Estimates from a network trained on simulations for possibly hypothetical materials:

Within ML-r2SCAN with HSE06 band edges, a sulfur-on-selenium antisite defect (S_Se) in Cu₂CdGeSe₂S₂ (space group Fmm2) (in the growth that favours it most) (remark: further charges may be stable) is found to have a formation energy ΔEf with the Fermi level at the center of the bandgap of 0.0 eV. Within ML-r2SCAN+rVV10 with HSE06 band edges, monolayer PtSe2 on Td-MoTe2 (remark: this method failed a lab check) is found to have an electron Schottky barrier of 0.8 eV. Nd₂NiHfO₆(011) (space group P2₁/c) was studied in ML-r2SCAN (remark: 4f levels left out), where its VBM depth below vacuum equals 4.8 eV. Within ML-r2SCAN+rVV10 with HSE06 band edges, a magnesium-on-indium substitution (Mg_In) in ordered In₀.₇₅Al₀.₂₅As (space group I-42m) (in the growth that favours it most) (remark: further charges may be stable) is found to have a formation energy ΔEf with the Fermi level at the center of the bandgap of 0.4 eV. Y migration by the vacancy mechanism in Y3MgPt2 (space group P4/mmm) (path: the easiest) was studied in ML-r2SCAN on a learned potential's paths, where its migration energy equals 0.8 eV. RuP₂(101) with a PrMg₂(100) overlayer was studied in ML-r2SCAN+rVV10 (remark: this method failed a lab check), where its work of separation per unit area equals 2.9 J m-2. Within ML-r2SCAN, the Sb_Tl + Tl_Sb antisite pair in TlSb₃ (space group R-3m) (charge: 0) is found to have a formation energy of a close antisite pair of 0.5 eV. glassy Si₂₀Y₉.₈Ta₇.₉O₃₇.₃N₂₄.₉ was studied in ML-HSE06 (remark: a learned potential made the glass), where its predicted gap with tail states equals 3.7 eV. Within ML-r2SCAN, HfIr₇N₁₆ (space group P1) is found to have an unscreened plasma frequency ωp from the r²SCAN functional of 2.3 eV. Within ML-r2SCAN+rVV10, monolayer PtS2 on VTe2 is found to have a rigid work of separation of 0.3 J m-2. Within ML-r2SCAN with HSE06 band edges, a selenium interstitial (Seᵢ) in C₂N₂Se (space group Cmce) (remark: further charges may be stable) is found to have an acceptor ionization energy (-/0) of 3.2 eV. Within ML-r2SCAN, melt-quenched amorphous iron-nickel-boron (79 at.% Fe, 7 at.% Ni and 14 at.% B) (remark: a learned potential made the glass) is found to have a mass density ρm of 7.5 g/cm³.